# Approximate values from a learned model for materials that may not exist (not first-principles results)

monoclinic SnRbGeSiP3 (space group C2/m, monoclinic), (100) slab
functional: ML-r2SCAN
ionisation energy: 3.33 eV

amorphous Hf84Si10Ta6 oxide
functional: ML-r²SCAN+rVV10
remark: a learned potential made the glass
modulus of elasticity in tension: 138 GPa

I-42d AgGaTe2(110) on F-43m InSb(110)
functional: ML-r²SCAN+rVV10 with HSE06 band edges
valence band step from InSb to AgGaTe2: -0.38 eV

Ni2MoO4 (space group Fd-3m), (110) surface, from the bulk band edges
functional: ML-HSE06
ionisation energy: 5.89 eV

orthorhombic P (elemental phosphorus) (space group Cmce, orthorhombic), dilute substitutional boron atom (B(P))
functional: ML-r²SCAN+rVV10
solution energy E_sol (elemental solute reference): 0.88 eV

Ce(001) on KMgF3(110) (cubic perovskite structure)
functional: ML-r²SCAN+rVV10 with HSE06 band edges
n-SBH: 2.17 eV

P63/mcm Hf5Al3N(10-10) covered by F-43m AlP(111)A
functional: ML-r²SCAN+rVV10
remark: this method failed a lab check
ideal work of separation (W_sep): 2.49 J m⁻²

P-1 Bi4O7(010) covered by P-3m1 ZrSe2(0001)
functional: ML-r²SCAN+rVV10
remark: this method failed a lab check
ideal work of separation (W_sep): 0.24 J m⁻²

Sc2S3 (space group Fddd), Sr on Sc's site
functional: an ML model of the study of a defect (r²SCAN, against HSE06's band edges)
remark: further charges may be stable
formation energy of the defect with the Fermi level at mid-gap, under growth conditions that favour it: 1.40 eV

ZrGa2 contact to ZnS(110)
functional: ML-r²SCAN with HSE06 band edges
remark: this method failed a lab check
n-SBH: 1.20 eV

a-SiO2 covered by TcTa
functional: ML-r2SCAN
remark: a learned potential made the glass; this method failed a lab check
effective workfunction Φ_eff: 4.06 eV

rhombohedral Zn3In2CoLa3 (space group R3, rhombohedral)
functional: ML-r2SCAN
bulk modulus B_0: 58 GPa